Task: estimate the ML-DFT-HSE06 result for the yttrium tungsten iridium oxide YWIrO6 [P-31c, trigonal].
Answer: electronic permittivity 5.38

Q: What does ML-DFT-r2SCAN give for RbAs3O8 [C2/c]?
A: The static dielectric constant is 8.5.

Q: What does ML-r²SCAN+rVV10 give for amorphous Si–W–Zn–O (14.6 at.% Si, 11.8 at.% W, 4.6 at.% Zn and 69 at.% O) (remark: a learned potential made the glass)?
A: The Young's modulus is 43.9 GPa.

Task: estimate the ML-DFT-r2SCAN result for sodium metaborate (NaBO2) [Pna2_1, orthorhombic] (remark: without LO-TO splitting).
Answer: highest zone-center phonon 1161 cm⁻¹

Q: What does an ML model of the study of adsorption in HSE06+D4 (starting from r²SCAN's structures) give for HNi5Si3(010) surface [Cmcm, orthorhombic]?
A: The adsorption energy of N by HSE06+D4 is 0.19 eV.

Task: estimate the ML-DFT-HSE06 result for Na2Cd(MoO4)2 [C2/c].
Answer: electronic permittivity 3.26

Task: estimate the ML model of a dielectric-dependent hybrid + SOC result for a SrZrO3/SrTi0.5Sn0.5O3 heterostructure, strained to KTa0.5Nb0.5O3 (001) (remark: this method failed a lab check).
Answer: electron barrier from the first layer into the second -0.50 eV

Task: estimate the ML-DFT-r2SCAN result for BaNb2O6 [C2/m].
Answer: estimated band gap 4.03 eV

Task: estimate the ML model of the study of adsorption in HSE06 (starting from r²SCAN's structures) result for the (0001) surface of tantalum niobium gold carbide TaNb2AuC2 [P6_3/mmc, hexagonal].
Answer: adsorption energy of H by HSE06 -1.03 eV

Q: What does ML-r²SCAN with HSE06 band edges give for a RhTe contact on ZnO (10-10) (remark: this method failed a lab check)?
A: The electron barrier is 0.47 eV.

Task: estimate the ML-r²SCAN+rVV10 result for C5H3AgBrNO3S [C2/c, monoclinic].
Answer: hole mass 4.8 m_e

Task: estimate the ML-DFT-r2SCAN result for the (311) surface of AgMn4Se8 [F-43m].
Answer: surface energy 0.39 J/m²

Task: estimate the ML-r²SCAN+rVV10 with HSE06 band edges result for Tc vacancy in WTcSe4 [P-6m2] (remark: further charges may be stable).
Answer: transition level above valence band (0/-1) 0.53 eV

Task: estimate the ML-r²SCAN+U result for the strontium lanthanum cobalt oxide Sr2LaCoO5 [P3m1, trigonal].
Answer: shear modulus 41.4 GPa

Task: estimate the ML-DFT-r2SCAN result for intermetallic Ni6OsAu(110) surface [Fm-3m, cubic].
Answer: work function 4.64 eV

Task: estimate the ML-DFT-r2SCAN result for intermetallic La8NiPd3Pt2 [Cmm2, orthorhombic].
Answer: estimated band gap 0.00 eV

Q: What does ML-r²SCAN+rVV10 give for amorphous CaSiTeSe (atomic ratio Ca:Si:Te:Se = 11:32:35:22) (remark: a learned potential made the glass)?
A: The formation energy is -0.33 eV/atom.

Q: What does ML-DFT-r2SCAN give for the (10-11) surface of iron ytterbium telluride FeYbTe2 [P-3m1, trigonal]?
A: The surface energy is 0.38 J/m².

Q: What does ML-DFT-HSE06 give for the point defect P_{C} in MgB2C2 [Cmce, orthorhombic] (remark: further charges may be stable)?
A: The transition level above valence band (+1/0) is 1.73 eV.

Task: estimate the ML-DFT-r2SCAN result for the point defect V_{Al}⁰ in intermetallic La2RhIrAl4 [Amm2, orthorhombic] (aluminum chemical potential at its upper limit).
Answer: formation energy 2.30 eV

Task: estimate the ML model of a dielectric-dependent hybrid + SOC result for KTa0.5Nb0.5O3/LaAl0.5Sc0.5O3 on La0.5Bi0.5Al0.75Sc0.25O3(001) (remark: this method failed a lab check).
Answer: hole barrier from the first layer into the second -0.09 eV

Task: estimate the ML-r²SCAN+rVV10 with HSE06 band edges result for Cmcm ZrSi2(001) on Pm-3m Ca3PN(100), fit 3 (remark: this method failed a lab check).
Answer: electron barrier 1.13 eV

Q: What does ML-DFT-r2SCAN give for amorphous As87Ta13 oxynitride with 5% N (remark: a learned potential made the glass)?
A: The static dielectric constant is 11.0.

Task: estimate the ML-DFT-r2SCAN result for crystalline TiWN2 on amorphous HfSiO4 with 2 O/nm² between them (remark: a learned potential made the glass; this method failed a lab check).
Answer: effective work function 4.63 eV